Estimates, from a fitted model

ML-estimated melting point T_m [K]:
Zr5Ga3, 1900
HfC2, 3000
P3Pb2O9, 1100
K8CeO6, 1200
BaYb2Te4, 1500
BaTiCl6, 750
IC4 (No. 229), 1300
La3Ta2N5O2, 2100